Machine-learning estimates for materials that may not exist.

When amorphous La oxynitride with 15% N is calculated with ML-r²SCAN with HSE06's shift (remark: a learned potential made the glass; this method failed a lab check), the estimated Tauc gap is 3.09 eV.
When a (1 3 1) slab of orthorhombic Zr5Mn (Cmcm, no. 63) is calculated with ML-r2SCAN, the work function is 3.82 eV.
When cubic Zn3CuTe4 (P-43m, no. 215) is calculated with ML-HSE06, the estimated band gap is 0.00 eV.
When YBO3(100) covered by FeAl3Si2(110) is calculated with ML-r²SCAN+rVV10 (remark: this method failed a lab check), the work of separation is 1.54 J/m².